ordered Ba0.25Ca0.75O (space group Pm-3m); ML-r2SCAN, quasi-harmonic to first order; direction-averaged linear expansion coefficient αL(300 K) computed with the r2SCAN functional: 15.5 ppm/°C
TmS (space group P-3m1); ML-r2SCAN+rVV10; αV/3 at 300 K: 10.4 ppm/°C
BaNdIn3O7 (space group Cmm2); ML-r2SCAN, quasi-harmonic to first order; direction-averaged linear expansion coefficient αL(300 K) computed with the r2SCAN functional: 8.2 ppm/°C
Sc3Au3Ga4 (space group I-43d); ML-r2SCAN, quasi-harmonic to first order; direction-averaged linear expansion coefficient αL(300 K) computed with the r2SCAN functional: 14.3 ppm/°C